Q: What does ML-r²SCAN with HSE06 band edges give for N on the S site (N_S) in Ag2Ga2Se3S (C2, No. 5) (remark: further charges may be stable)?
A: The (-/0) level relative to the valence band maximum is 0.3 eV.

Task: estimate the ML-r²SCAN+rVV10 result for Rb2La2AcS6 (C2221).
Answer: estimated energy band gap 0.0 eV

Task: estimate the ML-r²SCAN+U result for a neutral missing O atom (v_O) in GdSbSiO6 (P312, No. 149) (O-rich chemical potentials).
Answer: ΔEf 4.2 eV

Q: What does ML-HSE06 give for BiGa2Sc(BO3)4 (C2, No. 5)?
A: The electronic contribution to the dielectric constant is 3.6.

Q: What does ML-r2SCAN give for a neutral missing Sr atom (v_Sr) in Sr3N2 (Ia-3, No. 206) (Sr-rich chemical potentials)?
A: The ΔEf is 3.8 eV.

Q: What does ML-r2SCAN give for YIr2 deposited on 3C-SiC(001)?
A: The γ_int is 1.5 J m⁻².

Q: What does ML-r²SCAN+rVV10 give for IrTe6Cl3 (R-3c)?
A: The electron band mass is 0.6 m0.

Q: What does ML-r2SCAN give for a (10-1)-oriented surface of CrSb2F12 (P-1, No. 2) (from the bulk band edges)?
A: The ionisation energy is 6.6 eV.

Task: estimate the ML-r²SCAN+rVV10 result for a film of B2 HoMg(100) on orthorhombic beryllium silicon nitride (010) (remark: this method failed a lab check).
Answer: ideal work of separation 2.7 J m⁻²

Task: estimate the ML-r2SCAN result for ZrTiCu2Ge4 (P4mm).
Answer: bulk elastic modulus 127 GPa

Task: estimate the ML-HSE06 result for MgV2O6 (Pbcn).
Answer: ΔHf -2.5 eV/atom

Q: What does ML-r2SCAN give for a neutral Ta vacancy in NaTa3O8 (P21/c) (Ta-rich)?
A: The ΔEf is 15.3 eV.

Task: estimate the ML-r²SCAN with HSE06 band edges result for lanthanum monosilicide deposited on aluminum antimonide (001) (remark: this method failed a lab check).
Answer: n-type SBH 0.6 eV

Task: estimate the ML-r2SCAN result for Sr2Tb2Se5 (Cmce).
Answer: average LTC at room temperature excluding isotope scattering, from r2SCAN Boltzmann transport calculations 1.2 W/mK

Task: estimate the ML-r²SCAN+rVV10 result for a film of orthorhombic antimony trisulfide (100) on tetragonal copper gallium sulfide (101) (remark: this method failed a lab check).
Answer: ideal work of separation 0.4 J m⁻²

Q: What does ML-HSE06 give for Sr on the Ag site (Sr_Ag) in Ag2Ti4O9 (C2/m, No. 12) (remark: further charges may be stable)?
A: The (0/+) level relative to the valence band maximum is 2.8 eV.

Task: estimate the ML-r2SCAN result for Y30Co12Te7S (P-6m2).
Answer: ΔHf -0.6 eV/atom

Q: What does ML-r²SCAN+rVV10 give for CsYAs2Se7 (C2)?
A: The estimated energy band gap is 1.3 eV.

Task: estimate the ML-r²SCAN+rVV10 result for FrSnBr3 (Pm-3m, No. 221).
Answer: electron band mass 0.21 m0

Task: estimate the ML-r2SCAN result for Sb3Ir on amorphous HfO2 (remark: a learned potential made the glass).
Answer: unrelaxed work of adhesion 0.3 J m⁻²

Task: estimate the ML-HSE06 on a learned potential's paths result for diffusion of interstitial O in SrSb2O4 (Pnma, No. 62) (ion charge: -2, path: the easiest).
Answer: migration energy 0.6 eV

Q: What does an ML model of a learned potential give for a-Si-Sr-La-O (cation ratio Si:Sr:La = 80:15:5)?
A: The ρ_mass is 2.8 g/cm³.

Q: What does ML-r2SCAN give for amorphous Co0.72Fe0.2B0.08 (remark: a learned potential made the glass; the modulus is about 15% above a fully relaxed glass's)?
A: The elastic modulus is 159 GPa.

Q: What does ML-r²SCAN+U+rVV10 give for SrCu3Ni3PdO8 (C2/m, No. 12)?
A: The shear modulus G is 54 GPa.

Q: What does ML-r2SCAN give for Te in Al at 800 K?
A: The GB segregation free energy is -1.1 eV.

Task: estimate the ML-r2SCAN result for Cs4Li2LaIn2F15 (P-1).
Answer: bulk elastic modulus 32 GPa

Q: What does ML-r²SCAN+rVV10 give for a film of orthorhombic BaAu2P4(001) on cubic copper tantalum selenide (110) (remark: this method failed a lab check)?
A: The ideal work of separation is 0.8 J m⁻².

Q: What does an ML model of a learned potential give for amorphous Si69Ta31 oxynitride with 20% N?
A: The ρ_mass is 4.0 g/cm³.

Task: estimate the ML-r²SCAN+rVV10 with HSE06 band edges result for indium(001)/monolayer germanium selenide (remark: this method failed a lab check).
Answer: n-type SBH 0.8 eV

Task: estimate the ML-r2SCAN result for Ga2TeSe2 (R3c, No. 161) (remark: without LO-TO splitting).
Answer: highest phonon wavenumber at q = 0 (without LO–TO splitting) 270 1/cm

Task: estimate the ML-r2SCAN result for TlPbPO6 (P312, No. 149).
Answer: bulk elastic modulus 154 GPa

Q: What does ML-r²SCAN with HSE06 band edges give for N on S's site in Ag2CdZn3Ga2S8 (P1) (remark: further charges may be stable)?
A: The (-/0) level relative to the valence band maximum is 0.5 eV.